Estimates for ideal, clean interfaces

a PtGe (001) (Pnma)/CuAlO2 (01-12) (R-3m) stack was studied in ML-r2SCAN+rVV10 (remark: this method failed a lab check: work of separation), where its work of separation equals 0.9 J/m².
Within ML-r2SCAN+rVV10, an Y2BiO2 (001) (I4/mmm)/Co (111) (Fm-3m) stack is found to have a work of separation of 2.7 J/m².